Estimates, from a fitted model

entry: Ba2HgSe3 | ML-estimated band-gap energy | 2.12 eV
RT ML-estimated band gap of Ba0.96Mg0.04SiN2 (P21/c): 3.92 eV
The room-temperature ML-estimated band gap in Li4.8Al0.2TeO6 is 4.74 eV.
We study Li5Te8Pt (space group P-42c), whose ML-estimated fundamental gap is 0.10 electron-volts.